Values estimated by a neural network for real and hypothetical materials.

When Hf2FeB [P4/mmm] is calculated with ML-r2SCAN meta-GGA, the interband ε2 (1.5 eV) is 21.8.
When Ca6Fe5Al [Cmmm] is calculated with ML-r2SCAN meta-GGA, the interband ε2 (1.5 eV) is 17.5.
When Cu2Bi3 intermetallic [#116] is calculated with ML-r2SCAN meta-GGA, the interband ε2 (1.5 eV) is 33.9.
We ran ML-r2SCAN meta-GGA on La3Pt4In4 [Immm] and found that its interband ε2 (1.5 eV) is 21.1.
We ran ML-r2SCAN meta-GGA on Ca3SnFe2 intermetallic [#71] and found that its interband ε2 (1.5 eV) is 17.4.
When SrSc4Fe5 intermetallic [#123] is calculated with ML-r2SCAN meta-GGA, the interband ε2 (1.5 eV) is 16.9.
When CaRuIn intermetallic [#189] is calculated with ML-r2SCAN meta-GGA, the interband ε2 (1.5 eV) is 28.1.
When EuGa3 intermetallic [#166] is calculated with ML-r2SCAN meta-GGA, the interband ε2 (1.5 eV) is 35.6.
We ran ML-r2SCAN meta-GGA on Fe15Nb [P4/mmm] and found that its interband ε2 (1.5 eV) is 26.2.
We ran ML-r2SCAN meta-GGA on GaCu2Zn4 intermetallic [#139] and found that its interband ε2 (1.5 eV) is 35.9.
When Al6 La8 Pd5 Pt4 Si3 [#63] is calculated with ML-r2SCAN meta-GGA, the interband ε2 (1.5 eV) is 21.9.
We ran ML-r2SCAN meta-GGA on lanthanum silver indium germanide (La2AgIn3Ge4) [#115] and found that its interband ε2 (1.5 eV) is 29.3.
We ran ML-r2SCAN meta-GGA on strontium nickel tin germanide (SrNiSn2Ge) [#107] and found that its interband ε2 (1.5 eV) is 24.4.
When Ce5 Ga2 Ni3 Sn3 Te2 [#38] is calculated with ML-r2SCAN meta-GGA, the interband ε2 (1.5 eV) is 20.8.
When Sc3NbMn8 intermetallic [#1] is calculated with ML-r2SCAN meta-GGA, the interband ε2 (1.5 eV) is 29.5.
We ran ML-r2SCAN meta-GGA on Mg8Au3Bi2 [Cmmm] and found that its interband ε2 (1.5 eV) is 21.8.